1. Imma Zn2SnO4(010) [spinel (110)] on Pnma Sn2S3(101): ML-r2SCAN+rVV10 with HSE06 band edges valence-band offset (Zn$_2$SnO$_4$ minus Sn$_2$S$_3$) -1.87 eV
2. Pnma BaI2(100) on Fm-3m KF(100), fit 2: ML-r2SCAN+rVV10 with HSE06 band edges valence-band offset (BaI$_2$ minus KF) 0.96 eV
3. tetragonal AlGaAs$_2$ (112) [zincblende (110)] on top of tetragonal zinc silicon arsenide (101), fit 2: ML-r2SCAN+rVV10 with HSE06 band edges valence-band offset (AlGaAs$_2$ minus ZnSiAs$_2$) -0.27 eV
4. P-4m2 InGaAs2(100) [zincblende (110)] on P-43m Cu3NbS4(100): ML-r2SCAN+rVV10 with HSE06 band edges valence-band offset (InGaAs$_2$ minus Cu$_3$NbS$_4$) 0.94 eV
5. cubic strontium titanate (110) on top of cubic copper tantalum selenide (100): ML-r2SCAN+rVV10 with HSE06 band edges valence-band offset (SrTiO$_3$ minus Cu$_3$TaSe$_4$) -1.71 eV
6. orthorhombic strontium hafnate (010) on top of rock-salt potassium fluoride (100): ML-r2SCAN+rVV10 with HSE06 band edges valence-band offset (SrHfO$_3$ minus KF) 3.19 eV
7. hexagonal praseodymium bromide (10$\bar{1}$0) on top of aragonite-type lanthanum borate (100): ML-r2SCAN+rVV10 with HSE06 band edges (remark: 4f levels left out) valence-band offset (PrBr$_3$ minus LaBO$_3$) 0.48 eV
8. rhombohedral antimony telluride (0001) on top of tetragonal PZT 50/50 (110) [perovskite (100)]: ML-r2SCAN+rVV10 with HSE06 band edges valence-band offset (Sb$_2$Te$_3$ minus Pb$_2$ZrTiO$_6$) 0.89 eV